Y2VPt3Al4 (space group P-4m2) by ML-DFT (r2SCAN) -> V/N 19 Å^3/atom
AuAl5Te8 (space group R3c, #161) by ML-r2SCAN+rVV10 -> V/N 29 Å^3/atom
La6Sn2CN (space group P4/nmm, #129) by ML-DFT (r2SCAN) -> V/N 28 Å^3/atom
BiHg2Sc3S8 (space group P-1, #2) by ML-DFT (r2SCAN) -> V/N 23 Å^3/atom
PdNiTe6 (space group Cm, #8) by ML-r2SCAN+rVV10 -> V/N 26 Å^3/atom
NiNb2Mo8 (space group C2/m, #12) by ML-DFT (r2SCAN) -> V/N 16 Å^3/atom
Cs6OTe2 (space group Fm-3m, #225) by ML-r2SCAN+rVV10 -> V/N 43 Å^3/atom
AgGe2As3 (space group P3m1, #156) by ML-r2SCAN+rVV10 -> V/N 23 Å^3/atom
Bi2NiPtO6 (space group P2_1/c, #14) by ML-r2SCAN+U -> V/N 13 Å^3/atom
Mg3Rh2Sn7 (space group C2/c, #15) by ML-DFT (r2SCAN) -> V/N 23 Å^3/atom
Zn2V2O6 (space group P-1) by ML-hybrid DFT (HSE06) -> V/N 11 Å^3/atom
Zn3Tl3(AsO4)4 (space group P2_1/c, #14) by ML-r2SCAN+U -> V/N 15 Å^3/atom
Zr18Au4C9N2 (space group R-3m, #166) by ML-DFT (r2SCAN) -> V/N 16 Å^3/atom
LaYSi (space group I4/mmm, #139) by ML-DFT (r2SCAN) -> V/N 29 Å^3/atom
Y3B3Al2Si (space group P-62m, #189) by ML-DFT (r2SCAN) -> V/N 16 Å^3/atom
Rb2K3AuAs2 (space group P6_3/mmc, #194) by ML-DFT (r2SCAN) -> V/N 36 Å^3/atom